Estimates from a network trained on simulations.

Formula; Symmetry; Case; Functional; Surface energy [J/m2]
Bi2CoTiO6; P21/c; (100) surface; ML-r²SCAN+U; 0.8